YAg₂Ga₂ (P4/nmm)
functional: ML-r²SCAN
r.m.s. Fermi speed: 7.26 ×10⁵ m/s

GdMgScS₄ (Imma)
functional: ML-r²SCAN
energy separation between the two lowest conduction bands: 0.15 eV